Compound  Functional  Remark  Result
In0.8125Al0.1875As0.5P0.5/InGaP (In content 81.25%), coherently strained to (001)-oriented InP  ML-HSE06 + spin-orbit coupling  this method failed a lab check  valence-band edge of In0.8125Al0.1875As0.5P0.5 above that of In0.8125Ga0.1875P 0.10 eV
InGaAs (In content 87.5%)/In0.1875Al0.8125As0.5Sb0.5, coherently strained to (110)-oriented InP  ML-HSE06 + spin-orbit coupling  this method failed a lab check  valence-band edge of In0.875Ga0.125As above that of In0.1875Al0.8125As0.5Sb0.5 0.02 eV
InGaSb (In content 6.25%)/HgCdS (Hg content 25%), coherently strained to (001)-oriented InP  ML-HSE06 + spin-orbit coupling  this method failed a lab check  valence-band edge of In0.0625Ga0.9375Sb above that of Hg0.25Cd0.75S 1.90 eV
GaAsP (P content 75%)/AlGaP (Al content 31.25%), coherently strained to (001)-oriented GaAs  ML-HSE06 + spin-orbit coupling  this method failed a lab check  valence-band edge of GaAs0.25P0.75 above that of Al0.3125Ga0.6875P 0.27 eV
In0.625Ga0.375As/CdS on AlAs0.375P0.625(001)  ML-HSE06 + spin-orbit coupling  this method failed a lab check  valence-band edge of In0.625Ga0.375As above that of CdS 1.57 eV
GaAsSb (Sb content 50%)/Zn0.3125Cd0.1875Mg0.5Se0.75Te0.25, coherently strained to (001)-oriented InP  ML-HSE06 + spin-orbit coupling  this method failed a lab check  valence-band edge of GaAs0.5Sb0.5 above that of Zn0.3125Cd0.1875Mg0.5Se0.75Te0.25 1.25 eV
ZnMgS (Zn content 18.75%)/In0.8125Al0.1875As0.375P0.625, coherently strained to (001)-oriented InAs  ML-HSE06 + spin-orbit coupling  this method failed a lab check  valence-band edge of Zn0.1875Mg0.8125S above that of In0.8125Al0.1875As0.375P0.625 -1.56 eV
InGaAs (In content 56.25%)/AlAs, coherently strained to (001)-oriented InP  ML-HSE06 + spin-orbit coupling  this method failed a lab check  valence-band edge of In0.5625Ga0.4375As above that of AlAs 0.41 eV
Hg0.375Zn0.625S0.3125Se0.6875/InAlSb (In content 6.25%), coherently strained to (001)-oriented InP  ML-HSE06 + spin-orbit coupling  this method failed a lab check  valence-band edge of Hg0.375Zn0.625S0.3125Se0.6875 above that of In0.0625Al0.9375Sb -1.14 eV
InAlAs (In content 12.5%)/CdSe, coherently strained to (110)-oriented InP  ML-HSE06 + spin-orbit coupling  this method failed a lab check  valence-band edge of In0.125Al0.875As above that of CdSe 0.44 eV
ZnSTe (Te content 56.25%)/GaAsP (P content 12.5%), coherently strained to (001)-oriented AlAs0.25P0.75  ML-HSE06 + spin-orbit coupling  this method failed a lab check  valence-band edge of ZnS0.4375Te0.5625 above that of GaAs0.875P0.125 -0.17 eV
GaAs0.5625Sb0.4375/In0.8125Al0.1875P on AlAs(001)  ML-HSE06 + spin-orbit coupling  this method failed a lab check  valence-band edge of GaAs0.5625Sb0.4375 above that of In0.8125Al0.1875P 1.04 eV
InGaP (In content 43.75%)/In0.125Al0.5Ga0.375As0.25Sb0.75, coherently strained to (001)-oriented GaAs  ML-HSE06 + spin-orbit coupling  this method failed a lab check  valence-band edge of In0.4375Ga0.5625P above that of In0.125Al0.5Ga0.375As0.25Sb0.75 -1.21 eV
Si0.28125Ge0.65625Sn0.0625/Si0.90625Sn0.09375 on Si0.25Ge0.75(001)  ML-HSE06 + spin-orbit coupling  this method failed a lab check  valence-band edge of Si0.28125Ge0.65625Sn0.0625 above that of Si0.90625Sn0.09375 0.41 eV
ZnMgSe (Zn content 68.75%)/AlGaAs (Al content 18.75%), coherently strained to (001)-oriented GaAs  ML-HSE06 + spin-orbit coupling  this method failed a lab check  valence-band edge of Zn0.6875Mg0.3125Se above that of Al0.1875Ga0.8125As -1.08 eV
InGaP (In content 6.25%)/GaP, coherently strained to (001)-oriented GaAs  ML-HSE06 + spin-orbit coupling  this method failed a lab check  valence-band edge of In0.0625Ga0.9375P above that of GaP -0.02 eV
GaAsSb (Sb content 68.75%)/In0.5625Al0.0625Ga0.375As, coherently strained to (001)-oriented InAs  ML-HSE06 + spin-orbit coupling  this method failed a lab check  valence-band edge of GaAs0.3125Sb0.6875 above that of In0.5625Al0.0625Ga0.375As 0.41 eV
InAlAs (In content 87.5%)/CdS, coherently strained to (001)-oriented InP  ML-HSE06 + spin-orbit coupling  this method failed a lab check  valence-band edge of In0.875Al0.125As above that of CdS 1.41 eV
In0.1875Al0.5625Ga0.25Sb/GaSb, coherently strained to (001)-oriented In0.25Al0.75Sb  ML-HSE06 + spin-orbit coupling  this method failed a lab check  valence-band edge of In0.1875Al0.5625Ga0.25Sb above that of GaSb -0.34 eV
In0.3125Ga0.6875As0.8125Sb0.1875/Al0.1875Ga0.8125Sb on InAs(001)  ML-HSE06 + spin-orbit coupling  this method failed a lab check  valence-band edge of In0.3125Ga0.6875As0.8125Sb0.1875 above that of Al0.1875Ga0.8125Sb -0.17 eV
Zn0.5625Mg0.4375Se0.9375Te0.0625/ZnMgSe (Zn content 56.25%), coherently strained to (001)-oriented ZnTe  ML-HSE06 + spin-orbit coupling  this method failed a lab check  valence-band edge of Zn0.5625Mg0.4375Se0.9375Te0.0625 above that of Zn0.5625Mg0.4375Se 0.13 eV
Zn0.375Cd0.625S0.5625Se0.4375/ZnSTe (Te content 31.25%), coherently strained to (001)-oriented Si  ML-HSE06 + spin-orbit coupling  this method failed a lab check  valence-band edge of Zn0.375Cd0.625S0.5625Se0.4375 above that of ZnS0.6875Te0.3125 -0.59 eV
AlAsSb (Sb content 25%)/In0.3125Al0.1875Ga0.5As0.5625P0.4375, coherently strained to (110)-oriented InP  ML-HSE06 + spin-orbit coupling  this method failed a lab check  valence-band edge of AlAs0.75Sb0.25 above that of In0.3125Al0.1875Ga0.5As0.5625P0.4375 -0.01 eV
InGaAs (In content 93.75%)/InP, coherently strained to (001)-oriented GaAs  ML-HSE06 + spin-orbit coupling  this method failed a lab check  valence-band edge of In0.9375Ga0.0625As above that of InP 0.62 eV